Output of a DFT surrogate

Crystal & Functional & Remark & Work per unit area to separate the interface into two free surfaces [J m⁻²] \\
\hline
film of NbIr(101) (P4/mmm) on SrAu$_2$O$_4$(110) (I4$_1$/a) & ML-r²SCAN+rVV10 & this method failed a lab check & 5.0 \\
Pm-3m Pd3Sn(111) on P213 CoSi(100) & ML-r²SCAN+rVV10 & this method failed a lab check & 3.0 \\
film of ScPd$_3$(100) (Pm$\bar{3}$m) on ThOSe(001) (P4/nmm) & ML-r²SCAN+rVV10 & this method failed a lab check & 1.7 \\
film of CsAgO(110) (I4/m) on Bi$_2$O$_2$Te(101) (I4/mmm) & ML-r²SCAN+rVV10 & this method failed a lab check & 0.5 \\
film of Mg(0001) (P6$_3$/mmc) on RbNdO$_2$(10$\bar{1}$4) (R$\bar{3}$m) & ML-r²SCAN+rVV10 & this method failed a lab check & 0.6 \\
film of BeO(0001)B (P6$_3$mc) on PbSe(100) (Fm$\bar{3}$m) & ML-r²SCAN+rVV10 & this method failed a lab check & 0.7 \\
film of TiAl(101) (P4/mmm) on HfB$_{12}$(100) (Fm$\bar{3}$m) & ML-r²SCAN+rVV10 & this method failed a lab check & 4.4 \\
film of Ta$_2$Se(001) (P4/nmm) on Cu$_2$ZnGeTe$_4$(100) (I$\bar{4}$) & ML-r²SCAN+rVV10 & this method failed a lab check & 0.3 \\
P63/mmc MoS2(0001) on R-3m KLaO2(10-14) & ML-r²SCAN+rVV10 & this method failed a lab check & 0.4 \\
Fm-3m HfC(100) on P63/mmc Hf(10-10) & ML-r²SCAN+rVV10 & this method failed a lab check & 3.4 \\
film of Au(111) (Fm$\bar{3}$m) on TaBO$_4$(110) (I4$_1$/amd) & ML-r²SCAN+rVV10 & this method failed a lab check & 0.5 \\
film of Pt(111) (Fm$\bar{3}$m) on MoS$_2$(0001) (R3m) & ML-r²SCAN+rVV10 & this method failed a lab check & 1.2 \\
film of BaGeF$_6$(01$\bar{1}$2) (R$\bar{3}$m) on Al$_2$O$_3$(01$\bar{1}$2) (R$\bar{3}$c) & ML-r²SCAN+rVV10 & this method failed a lab check & 1.0 \\
film of MoC(10$\bar{1}$0) (P$\bar{6}$m2) on Na$_2$Se(111) (Fm$\bar{3}$m) & ML-r²SCAN+rVV10 & this method failed a lab check & 0.5 \\
film of ScN(100) (Fm$\bar{3}$m) on TaN(10$\bar{1}$0) (P$\bar{6}$m2) & ML-r²SCAN+rVV10 & this method failed a lab check & 1.2 \\
film of Cu$_2$CdSnS$_4$(001) (I$\bar{4}$2m) on CaF$_2$(110) (Fm$\bar{3}$m), lattice match 4 & ML-r²SCAN+rVV10 & this method failed a lab check & 0.4 \\
P63/mmc VP(10-10) on Fm-3m PbS(100) & ML-r²SCAN+rVV10 & this method failed a lab check & 0.6 \\
film of Ru$_5$Si$_3$(110) (Pbam) on Cu(111) (Fm$\bar{3}$m) & ML-r²SCAN+rVV10 & this method failed a lab check & 3.7 \\
film of Ta$_2$O$_5$(100) (C2/c) on Ca$_4$As$_2$O(001) (I4/mmm) & ML-r²SCAN+rVV10 & this method failed a lab check & 1.0 \\
Fm-3m ZrB12(110) on Fm-3m Cu(100) & ML-r²SCAN+rVV10 & this method failed a lab check & 3.4 \\
film of Nb$_2$Se(001) (C2/m) on MgTiO$_3$(0001) (R$\bar{3}$) & ML-r²SCAN+rVV10 & this method failed a lab check & 0.8 \\
film of PrH$_2$(111) (Fm$\bar{3}$m) on C(111) (Fd$\bar{3}$m) & ML-r²SCAN+rVV10 & this method failed a lab check & 4.0 \\
Fm-3m Ir(110) on P-3m1 SrZn2As2(10-11) & ML-r²SCAN+rVV10 & this method failed a lab check & 2.6 \\
film of BaS(100) (Fm$\bar{3}$m) on SrMg$_2$As$_2$(10$\bar{1}$1) (P$\bar{3}$m1) & ML-r²SCAN+rVV10 & this method failed a lab check & 0.7 \\
film of ZnSb(100) (Pbca) on As$_2$Te$_3$(001) (C2/m) & ML-r²SCAN+rVV10 & this method failed a lab check & 0.4 \\
film of MoP(10$\bar{1}$0) (P$\bar{6}$m2) on Nb$_5$Te$_4$(110) (I4/m), lattice match 4 & ML-r²SCAN+rVV10 & this method failed a lab check & 1.1 \\
film of AlGa$_3$N$_4$(010) (Cm) [wurtzite (11-20)] on KLaS$_2$(0001) (R$\bar{3}$m) & ML-r²SCAN+rVV10 & this method failed a lab check & 0.3 \\
film of CuAu$_3$(111) (Pm$\bar{3}$m) on InGaSb$_2$(100) (P$\bar{4}$m2) [zincblende (110)] & ML-r²SCAN+rVV10 & this method failed a lab check & 1.4 \\
film of HfSiO$_4$(100) (I4$_1$/amd) on Co$_3$O$_4$(100) (Fd$\bar{3}$m) & ML-r²SCAN+rVV10 & this method failed a lab check & 2.2 \\
P-3m1 SrMg2Sb2(0001) on Pm-3m Mg3NF3(100) & ML-r²SCAN+rVV10 & this method failed a lab check & 1.0 \\
film of TiSi$_2$(111) (Fddd) on AlInN$_2$(100) (Pmc2$_1$) [wurtzite (11-20)], lattice match 2 & ML-r²SCAN+rVV10 & this method failed a lab check & 2.1 \\
C2/m NbSb2(20-1) on Fm-3m TaN(100) & ML-r²SCAN+rVV10 & this method failed a lab check & 1.6 \\